| compound | symmetry | system | functional | remark | result |
|---|---|---|---|---|---|
| amorphous SiO2/HfO2 with an oxide layer of 50% Mg and 50% Lu, at 3.6×10¹⁴ cations/cm² | - | - | ML-r²SCAN | a learned potential made the glass; this method failed a lab check; the HfO2 is largely crystalline | shift in threshold voltage -0.283 V |
| Ba6Hf5TiO18 | C2/m | - | ML-r²SCAN | - | estimated bandgap 3.14 eV |
| amorphous SiO2–HfO2 dielectric stack incorporating a layer of Sr–Pb–O with cation fractions of 75% Sr and 25% Pb | - | - | ML-r²SCAN | a learned potential made the glass; this method failed a lab check; the HfO2 is largely crystalline | shift in threshold voltage -1.155 V |
| Zr5Si3(10-10)/Si3Ge(112) [diamond structure (110)] interface | - | - | ML-r2SCAN+rVV10 | this method failed a lab check | work of separation W_sep 3.32 J/m^2 |
| Ti8C2H3 | C2/m | - | ML-r²SCAN | - | ρ(300 K) 71 micro-ohm cm |
| palladium/silicon(100) stack, with segregated Te | - | - | ML-r²SCAN | - | γ_int -3.19 J/m^2 |
| Ba2K6Ca3 | R-3m | (0001) surface | ML-r²SCAN | - | E_vac − E_F 2.31 eV |
| Nb4PSe4 | Pbam | - | ML-r²SCAN | - | enthalpy of formation -1.04 eV/atom |
| BaGa2O4 | P-31m | paired Ba-on-Ga and Ga-on-Ba antisites, charge: 0 | ML-r²SCAN | - | antisite pair formation energy (nearby sites) 4.43 eV |
| amorphous Y76Hf24 | - | - | ML-r²SCAN | a learned potential made the glass; the modulus is about 15% above a fully relaxed glass's | tensile modulus 43.3 GPa |
| Y3AlC | Pmm2 | - | ML-r2SCAN, quasi-harmonic to first order | - | r2SCAN-calculated average linear thermal expansivity at T = 300 K 7.9 10⁻⁶/K |
| ordered ZrNi3Sn1.5Ge1.5 | P-3m1 | - | ML-r²SCAN | - | incompressibility 138 GPa |
| a-ZrO2 with a W3Mo overlayer, with 2 O/nm² at the interface | - | - | ML-r²SCAN | a learned potential made the glass; this method failed a lab check | effective work function of the metal on the dielectric 4.07 eV |
| Sc12Ga20Pt3Au | P-62m | - | ML-r²SCAN | - | incompressibility 103 GPa |
| AlTlGa12B2As16 | I-4 | - | ML-r2SCANh | - | estimated bandgap 1.23 eV |
| Au2CrRh5B2 | P4/mbm | paired Cr-on-Au and Au-on-Cr antisites, charge: 0 | ML-r²SCAN | - | antisite pair formation energy (nearby sites) 0.58 eV |
| LiZr2TaC2O2 | R-3m | - | ML-r²SCAN | - | enthalpy of formation -1.88 eV/atom |
| RbNa6Mo3O13 | P-1 | - | ML-r2SCAN+U | - | incompressibility 32.0 GPa |
| ScS2 | P21/m | - | ML-r²SCAN | without LO-TO splitting | highest phonon wavenumber at q = 0 (without LO–TO splitting) 420 1/cm |
| ZrNiO3 | P21/c | - | ML-r2SCAN+U | - | incompressibility 187 GPa |
| niobium nitride (100)/platinum diselenide monolayer | - | - | ML-r2SCAN+rVV10 with HSE06 band edges | this method failed a lab check | φ_Bn 0.65 eV |
| CeInGeO(1 1 3) surface | P4/nmm | - | ML-r²SCAN | - | surface energy per unit area 0.67 J/m^2 |
| MgRh2IrO6 | R3 | - | ML-r²SCAN | - | ε(0) 16.9 |
| a-Sn0.9Al0.1O1.95/4H-SiC | - | - | ML-r2SCAN with hybrid band edges | a learned potential made the glass; this method failed a lab check | CBO (Sn0.9Al0.1O1.95 relative to 4H-SiC) -1.85 eV |